Estimates from a network trained on simulations for real and hypothetical materials (not calculations):

At the ML-r²SCAN+rVV10 level, triclinic In3HfBr7 (No. 2) shows an effective mass of a hole (m*h) of 1.23 m_e.

According to ML-r2SCAN, triclinic Mg2Sc5U2MnS14 (No. 1) has a clamped-ion dielectric permittivity ε(∞) of 7.46.